To the reader: each result here is what a machine-learned model estimates the named functional would give, not a calculation or measurement. Some random noise has been added.

Going by surrogate HSE06, the pair binding energy for the first-neighbour pair formed by the Fe_i defect and Na on the Ge sublattice in germanium (remark: all defects neutral) should be 2.4 eV.
This section concerns a single Ag interstitial with Fe at an interstitial site as its nearest neighbour in Si, whose defect binding energy (pair and separate parts all uncharged, positive means bound) in surrogate HSE06 is 0.3 eV.
The defect-defect binding energy that surrogate HSE06 assigns to the nearest-neighbour pair of a substitutional Na atom and a single Zr interstitial in silicon (remark: all defects neutral) is about 2.56 eV.
The surrogate HSE06 prediction for the pair dissociation energy (energy needed to split the neutral pair into isolated neutral defects) of Ti substituting for Si in the first coordination shell of interstitial Nb in Si is 1.58 eV.
In this work, the neutral binding energy (referenced to the two isolated neutral defects, positive if pairing is favoured) for interstitial Mn as a nearest neighbour of substitutional Ga on the Ge site in SiGe at the surrogate HSE06 level is 1.6 eV.
